## AgSc4AlTe8 in P-42m, tetragonal
ML-r2SCAN+rVV10 shifted to the HSE06 gap results
coefficient of direct absorption for 589 nm light: 7 per μm

## Ba2EuF7 in P2_1/c, monoclinic
ML-r2SCAN+rVV10 shifted to the HSE06 gap results
coefficient of direct absorption for 589 nm light: 0 per μm

## InTeSe2 in P1
ML-r2SCAN+rVV10 shifted to the HSE06 gap results
coefficient of direct absorption for 589 nm light: 12 per μm

## CsSbS2 in P2_1/c, monoclinic
ML-r2SCAN+rVV10 shifted to the HSE06 gap results
coefficient of direct absorption for 589 nm light: 0 per μm

## Sb8H12Na2N2O13 in P2_1/m, monoclinic
ML-r2SCAN+rVV10 shifted to the HSE06 gap results
coefficient of direct absorption for 589 nm light: 0 per μm

## Mg3MnTe4 in P-43m, cubic
ML-r2SCAN shifted to the HSE06 gap results
coefficient of direct absorption for 589 nm light: 0 per μm

## CsBaAsO4 in Pna2_1, orthorhombic
ML-r2SCAN shifted to the HSE06 gap results
coefficient of direct absorption for 589 nm light: 0 per μm

## Ca(BF4)2 (calcium tetrafluoroborate) in C2/m, monoclinic
ML-r2SCAN+rVV10 shifted to the HSE06 gap results
coefficient of direct absorption for 589 nm light: 0 per μm

## CsK2RbTl2Cl6 in P21/m
ML-r2SCAN+rVV10 shifted to the HSE06 gap results
coefficient of direct absorption for 589 nm light: 0 per μm

## Ba2PaNbO6 in C2/m
ML-r2SCAN shifted to the HSE06 gap results
coefficient of direct absorption for 589 nm light: 11 per μm

## LuCd2TaO6 in R3
ML-r2SCAN shifted to the HSE06 gap results
coefficient of direct absorption for 589 nm light: 0 per μm

## Rb9Te2SI3 in P-1
ML-r2SCAN+rVV10 shifted to the HSE06 gap results
coefficient of direct absorption for 589 nm light: 0 per μm

## Li3ScF6 in C2/c, monoclinic
ML-r2SCAN shifted to the HSE06 gap results
coefficient of direct absorption for 589 nm light: 0 per μm

## Sr3ZrInF12 in P1, triclinic
ML-r2SCAN shifted to the HSE06 gap results
coefficient of direct absorption for 589 nm light: 0 per μm

## InO(OH) (indium oxyhydroxide) in Pmn2_1, orthorhombic
ML-r2SCAN shifted to the HSE06 gap results
coefficient of direct absorption for 589 nm light: 0 per μm

## CsNpNbO6 in Imma, orthorhombic
ML-r2SCAN shifted to the HSE06 gap results
coefficient of direct absorption for 589 nm light: 0 per μm

## SrIn4S7 in P-3m1
ML-r2SCAN+rVV10 shifted to the HSE06 gap results
coefficient of direct absorption for 589 nm light: 1 per μm

## C10H8BrN3O4 in P2_1, monoclinic
ML-r2SCAN+rVV10 shifted to the HSE06 gap results
coefficient of direct absorption for 589 nm light: 0 per μm

## ZnMn3F8 in C222, orthorhombic
ML-r2SCAN+U shifted to the HSE06 gap results
coefficient of direct absorption for 589 nm light: 0 per μm

## Si6H10PtSeO6 in I-42d
ML-r2SCAN+rVV10 shifted to the HSE06 gap results
coefficient of direct absorption for 589 nm light: 0 per μm

## Sr2Y2Al3MoO16 in Aea2, orthorhombic
ML-r2SCAN+U shifted to the HSE06 gap results
coefficient of direct absorption for 589 nm light: 0 per μm

## Yb(PO3)3 in P2_1/c, monoclinic
ML-r2SCAN+rVV10 shifted to the HSE06 gap results
coefficient of direct absorption for 589 nm light: 0 per μm

## Ba14MgTe8P10 in P3m1
ML-r2SCAN+rVV10 shifted to the HSE06 gap results
coefficient of direct absorption for 589 nm light: 4 per μm

## CaAg2HfF8 in Pmmm, orthorhombic
ML-r2SCAN shifted to the HSE06 gap results
coefficient of direct absorption for 589 nm light: 0 per μm

## Be2NiPoI2Br8 in P3m1, trigonal
ML-r2SCAN+U+rVV10 shifted to the HSE06 gap results
coefficient of direct absorption for 589 nm light: 0 per μm

## K5OIBr2 in Immm, orthorhombic
ML-r2SCAN+rVV10 shifted to the HSE06 gap results
coefficient of direct absorption for 589 nm light: 0 per μm

## C19H16FeOS in P1
ML-r2SCAN+rVV10 shifted to the HSE06 gap results
coefficient of direct absorption for 589 nm light: 0 per μm

## C20H18F4N2NiO6 in P-1, triclinic
ML-r2SCAN+rVV10 shifted to the HSE06 gap results
coefficient of direct absorption for 589 nm light: 0 per μm

## Na5SnP3 in P2_1/c, monoclinic
ML-r2SCAN shifted to the HSE06 gap results
coefficient of direct absorption for 589 nm light: 4 per μm

## TcBr3 (technetium tribromide) in C2/m, monoclinic
ML-r2SCAN+rVV10 shifted to the HSE06 gap results
coefficient of direct absorption for 589 nm light: 12 per μm

## Rb2USb2Te6 in C2/m, monoclinic
ML-r2SCAN+rVV10 shifted to the HSE06 gap results
coefficient of direct absorption for 589 nm light: 8 per μm

## KPO3 (potassium metaphosphate) in Pnma, orthorhombic
ML-r2SCAN shifted to the HSE06 gap results
coefficient of direct absorption for 589 nm light: 0 per μm